Estimates, from a fitted model

# ML-estimated band gap energy [eV]; ML-estimated formation enthalpy [eV/atom]
CuBr1.4I0.6 = 1.62, -0.40
F7 Rb2 Si1 Tl1 = 6.22, -3.06
Sn0.9Bi6Ge0.1Te10 = 0.18, -0.21
Mg4 N4 Zr1 = 2.80, -1.21
VRb2AsO6 = 3.11, -2.11
As1 F1 O1 = 4.80, -1.73
In0.8Bi1.2Se3 = 0.84, -0.43
Hg3N2 = 0.90, 0.44
Fe0.17Zr0.94Ti0.06Se2 = 0.38, -1.41
Cu2 I6 Te1 = 1.46, -0.24
La0.99Sb0.01TaN2O = 1.99, -2.16
Ge2 H6 In4 Ni2 S9 = 2.10, -0.40
Ag8 As1 Cs1 Na2 S8 = 1.70, -0.46
LaAs2FeO8 = 2.66, -2.11
Cu0.88Ag0.1Ga0.04In0.96Te2 (I-42d) = 0.97, -0.32
Lu2 S4 Zn1 = 2.75, -1.91